Estimates for ideal, clean interfaces

Im-3m W(110) on Fd-3m ZrMo2(110); ML-predicted r2SCAN+rVV10; work of separation W_sep: 5.2 J/m²
cubic Rb2S (110) with a hexagonal Ti2GaC (0001) overlayer; ML-predicted r2SCAN+rVV10 (remark: this method failed a lab check: work of separation); work of separation W_sep: 1.2 J/m²
tetragonal ScVO4 (101) with a cubic CaO (100) overlayer; ML-predicted r2SCAN+rVV10; work of separation W_sep: 1.2 J/m²
Fm-3m Yb(100) on Im-3m Na(100); ML-predicted r2SCAN+rVV10; work of separation W_sep: 0.7 J/m²